Approximate values from a learned model for materials that may not exist (not calculations):

According to ML-r²SCAN, Rh<sub>2</sub>Sb in contact with ZnS(110) has an interface energy of 1.04 J/m².

According to ML-HSE06, CrF<sub>7</sub>Sn (space group P2<sub>1</sub>/c, monoclinic) has an estimated band gap of 4.93 eV.

According to ML-r²SCAN+rVV10, Sc and S on each other's sites in Sc2S3 (space group Pnma) (charge: 0) has an energy to exchange two nearby atoms of 7.08 eV.

According to ML-HSE06, a substitutional Li impurity at the Mg site in BeMg<sub>3</sub>Se<sub>4</sub> (space group P-43m, cubic) (remark: further charges may be stable) has a transition level above valence band (0/-1) of 0.76 eV.

At the ML-HSE06 + SOC level, the AlSb–AlAs heterointerface on a (001) InP substrate (remark: this method failed a lab check) shows an electron barrier from the first layer into the second of -0.27 eV.

At the ML-r²SCAN level, BaPt on amorphous ZrO2 with 4.5 O/nm² between them (remark: a learned potential made the glass) shows a unrelaxed work of separation of 2.70 J/m².

At the ML-HSE06 + SOC level, the InAlN (In content 6.25%)–AlGaN (Al content 56.25%) heterointerface on a (10−10) GaN substrate (remark: this method failed a lab check) shows an electron barrier from the first layer into the second of -0.26 eV.

At the ML-HSE06 level, Ge<sub>3</sub>H<sub>4</sub>MnO<sub>10</sub>S<sub>2</sub> (space group P-1, triclinic) shows an estimated band gap of 4.68 eV.

According to ML-r²SCAN, Ni<sub>2</sub>Sr<sub>3</sub>Zn<sub>9</sub> (space group Immm, orthorhombic) has a shear modulus of 23.4 GPa.

At the ML-r²SCAN with HSE06 band edges level, V3Sb on Ga2AsSb(001) (remark: this method failed a lab check) shows an electron barrier of 0.21 eV.

According to ML-r²SCAN+rVV10, cubic TiN(100) on top of monoclinic HfZrO<sub>4</sub>(001) [ferroelectric hafnia (100)] (remark: this method failed a lab check) has a work of separation of 1.91 J/m².

According to ML-r²SCAN+rVV10, the (010) As<sub>6</sub>Cs<sub>2</sub>Te surface (space group P1, triclinic) has an ionization energy of 4.06 eV.

At the ML-r²SCAN+rVV10 level, Bi<sub>2</sub>Se<sub>2</sub>Te (space group R3m, rhombohedral) (remark: without LO-TO splitting) shows a highest zone-center phonon of 171 cm⁻¹.

According to ML-r²SCAN, the amorphous SiO<sub>2</sub>/HfO<sub>2</sub> interface modified by an oxide layer of 75 at.% B and 25 at.% U on a cation basis (remark: a learned potential made the glass; this method failed a lab check; the HfO2 is largely crystalline) has a threshold shift of -0.265 V.

At the ML-HSE06 level, LiSn2Cl5 (space group Cc) shows an electronic permittivity of 3.91.

At the ML-r²SCAN level, Ag<sub>4</sub>F<sub>14</sub>I<sub>7</sub>K<sub>2</sub>Ti<sub>3</sub> (space group P-1, triclinic) shows a formation energy of -2.26 eV per atom.

According to ML-r²SCAN, a dilute Ta solute in Zr (space group P63/mmc) has a heat of solution from its element of 0.73 eV.

At the ML-r²SCAN level, CaCsDySe<sub>3</sub> (space group P2<sub>1</sub>/c, monoclinic) shows an electron effective mass of 0.55 electron masses.

At the ML-r²SCAN level, La3Ga5IrPt8 (space group R3m) shows a phonon-limited resistivity at 300 K of 52 μΩ cm.

According to ML-r²SCAN+rVV10, LiAlSe2 (space group P42/m) has an electron effective mass of 0.50 electron masses.

At the ML-HSE06 level, Ba2ReO4 (space group I4/m) shows an estimated band gap of 2.02 eV.

At the ML-r²SCAN+rVV10 level, the (11-23) AlMgSbTe surface (space group R3m, rhombohedral) shows a surface energy of 0.74 J/m².

According to ML-r²SCAN, AuGe<sub>5</sub>SiTh<sub>3</sub>Zr<sub>6</sub> (space group Pm, monoclinic) has a phonon-limited resistivity at 300 K of 56 μΩ cm.

According to ML-r²SCAN, CuMg<sub>5</sub>Rh<sub>4</sub> (space group P4/mmm, tetragonal) has a formation energy of -0.41 eV per atom.

At the ML-HSE06 level, glassy Ge<sub>21.1</sub>Ti<sub>7</sub>Sc<sub>5.3</sub>Y<sub>1.8</sub>O<sub>61</sub>N<sub>3.9</sub> (remark: a learned potential made the glass) shows an estimated gap with tail states of 4.14 eV.

According to ML-r²SCAN+rVV10 with HSE06 band edges, a substitutional N impurity at the Se site in Bi<sub>4</sub>P<sub>6</sub>Se<sub>18</sub> (space group P-1, triclinic) (under the most favorable growth conditions for the defect) (remark: further charges may be stable) has a formation energy with Fermi level in mid gap of 1.86 eV.

At the ML-r²SCAN level, the (102) H<sub>8</sub>LuMg<sub>2</sub>Rh surface (space group P4<sub>2</sub>/mmc, tetragonal) shows a work function of 3.26 eV.

At the ML-HSE06 + SOC level, the AlAsP (P content 37.5%)–MgS heterointerface on a (001) InP substrate (remark: this method failed a lab check) shows a hole barrier from the first layer into the second of 2.01 eV.

According to ML-r²SCAN, Al<sub>4</sub>AuCu (space group P4/mmm, tetragonal) has a phonon-limited resistivity at 300 K of 6.2 μΩ cm.

At the ML-r²SCAN with hybrid band edges level, amorphous Sc<sub>2</sub>Ba<sub>2</sub>O<sub>5</sub> on GaN (remark: a learned potential made the glass; this method failed a lab check) shows an electron barrier of 1.55 eV.

According to ML-HSE06, AsCa<sub>4</sub>NSe (space group I4mm, tetragonal) has an estimated band gap of 1.86 eV.

At the ML-r²SCAN+rVV10 level, Li2BeF4 (space group P-1) shows a hole mass of 12.4 m_e.